Estimates for ideal, clean interfaces

With estimated r2SCAN+rVV10, we obtain for cubic ScNiSb(110) on cubic ZnS(110) a work of separation (WoS) of 1.1 J m⁻².
Calculations on R3m InSe(0001) on P42/nmc HfO2(101) with estimated r2SCAN+rVV10 yield a work of separation (WoS) of 0.3 J m⁻².
With estimated r2SCAN+rVV10, we obtain for P63/mmc Tb(10-11) on P63/mmc Mg(10-10) a work of separation (WoS) of 1.77 J m⁻².
With estimated r2SCAN+rVV10, we obtain for full-Heusler Co2MnSn(111) on monoclinic InTaO4(010) (remark: this method failed a lab check: work of separation) a work of separation (WoS) of 1.88 J m⁻².
Calculations on tetragonal Hf3Si2(100) on monoclinic NbSb2(001) with estimated r2SCAN+rVV10 yield a work of separation (WoS) of 3 J m⁻².
With estimated r2SCAN+rVV10, we obtain for Fm-3m LaMg3(100) on I4/mmm TiGa3(001) a work of separation (WoS) of 2.16 J m⁻².
With estimated r2SCAN+rVV10, we obtain for P63/mmc Hf(10-10) on P6/mmm TiB2(10-12) a work of separation (WoS) of 4.64 J m⁻².
With estimated r2SCAN+rVV10, we obtain for orthorhombic Cr3C2(101) on orthorhombic BaPdS2(110) (remark: this method failed a lab check: work of separation) a work of separation (WoS) of 1.79 J m⁻².
Calculations on hexagonal InN(0001)A on rhombohedral BaNiF6(11-20) with estimated r2SCAN+rVV10 yield a work of separation (WoS) of 2.28 J m⁻².
With estimated r2SCAN+rVV10, we obtain for cubic Laves phase MgCu2(111) on hexagonal WN(0001) a work of separation (WoS) of 4.84 J m⁻².
With estimated r2SCAN+rVV10, we obtain for rutile-type IrO2(110) on pyrite-type PdSb2(110) a work of separation (WoS) of 2.14 J m⁻².
With estimated r2SCAN+rVV10, we obtain for rhombohedral CaCN2(01-12) on cubic CsBr(110) a work of separation (WoS) of 0.31 J m⁻².
With estimated r2SCAN+rVV10, we obtain for tetragonal ZnSnAs2(110) on cubic CdS(110) a work of separation (WoS) of 1.28 J m⁻².
With estimated r2SCAN+rVV10, we obtain for Mn5Si3-type Ti5Si3(0001) on rhombohedral La2GeI2(0001) (remark: this method failed a lab check: work of separation) a work of separation (WoS) of 1.02 J m⁻².
Calculations on Fm-3m Co2MnSi(110) on R-3m Bi3Se4(0001) with estimated r2SCAN+rVV10 yield a work of separation (WoS) of 1.43 J m⁻².
Calculations on P4/nmm PrOI(001) on Fm-3m NaCl(100) with estimated r2SCAN+rVV10 yield a work of separation (WoS) of 0.23 J m⁻².
With estimated r2SCAN+rVV10, we obtain for CsCl-type YAg(110) on rhombohedral B(11-20) (remark: this method failed a lab check: work of separation) a work of separation (WoS) of 3.41 J m⁻².
Calculations on hexagonal Nb2AlC(10-10) on cubic LuPd(110) with estimated r2SCAN+rVV10 yield a work of separation (WoS) of 2.08 J m⁻².
Calculations on BeAl2O4(101) covered by AgMg(110) with estimated r2SCAN+rVV10 (remark: this method failed a lab check: a work of adhesion's change between two substrates) yield an interfacial cleavage energy of 1.39 J m⁻².
Calculations on orthorhombic CaCl2(110) on hexagonal GaS(0001) with estimated r2SCAN+rVV10 yield a work of separation (WoS) of 0.16 J m⁻².
Calculations on orthorhombic Pd2B(101) on B2 SmRh(110) with estimated r2SCAN+rVV10 yield a work of separation (WoS) of 2.95 J m⁻².
With estimated r2SCAN+rVV10, we obtain for tetragonal TaRu(110) on hexagonal ScTe(10-10) a work of separation (WoS) of 1.66 J m⁻².
Calculations on orthorhombic CaBr2(110) on cubic ZnTe(110) with estimated r2SCAN+rVV10 yield a work of separation (WoS) of 0.28 J m⁻².
With estimated r2SCAN+rVV10, we obtain for orthorhombic CaBr2(010) on tetragonal CdZnTe2(100) [zincblende (110)] a work of separation (WoS) of 0.64 J m⁻².
Calculations on rhombohedral RbTmO2(0001) on monoclinic Lu2SiO5(10-1) with estimated r2SCAN+rVV10 yield a work of separation (WoS) of 0.4 J m⁻².
Calculations on orthorhombic Pd2B(110) on orthorhombic BaZnOS(110) with estimated r2SCAN+rVV10 (remark: this method failed a lab check: work of separation) yield a work of separation (WoS) of 1.58 J m⁻².
Calculations on cubic CoAl(100) on hexagonal Nd(0001) with estimated r2SCAN+rVV10 yield a work of separation (WoS) of 4.06 J m⁻².
With estimated r2SCAN+rVV10, we obtain for cubic TiRu(110) on orthorhombic InOF(101) (remark: this method failed a lab check: work of separation) a work of separation (WoS) of 2.84 J m⁻².
Calculations on tetragonal CrO2(110) on cubic SrS(100) with estimated r2SCAN+rVV10 (remark: this method failed a lab check: work of separation) yield a work of separation (WoS) of 1.03 J m⁻².
Calculations on S-terminated Ti2SC(0001) covered by K(110) with estimated r2SCAN+rVV10 (remark: this method has passed no lab check, and failed one on pairs that react) yield an interfacial cleavage energy of 1.47 J m⁻².
Calculations on orthorhombic ZrPtGe(101) on cubic Fe(100) with estimated r2SCAN+rVV10 yield a work of separation (WoS) of 3.83 J m⁻².
With estimated r2SCAN+rVV10, we obtain for cubic LaMg2(111) on cubic TaIr3(111) a work of separation (WoS) of 3.36 J m⁻².